Rough figures, taken from calculations and perturbed at random

compound & case & theory & thermodynamic -2/-4 level above the valence band [eV] \\
\hline
polar orthorhombic HfO2 & magnesium substituting for hafnium next to a vacancy on the oxygen site & approximate HSE06 & 5.63 \\